Estimates for ideal, clean interfaces

Crystal  Functional  W_sep [J/m²]
Fd-3m TiW(100) [bcc (100)] on R-3m Ti8C5(0001)  ML-r2SCAN+rVV10  4.79
YMg(110) [Pm-3m] grown on ScB2(10-11) [P6/mmm]  ML-r2SCAN+rVV10  2.41
SrO2(001) [I4/mmm] grown on LiBr(100) [Fm-3m]  ML-r2SCAN+rVV10  0.28
Ag2BaSnSe4(010) [I222] grown on GaAs(111)B [F-43m]  ML-r2SCAN+rVV10  0.63